compound; space group; functional; remark; result
a-Ni36P32W25B7; -; ML-r2SCAN; a learned potential made the glass; E_form -0.18 eV per atom
WTi2PrO8; I4_122; ML-r2SCAN+U; -; conduction-band effective mass 2.64 m_0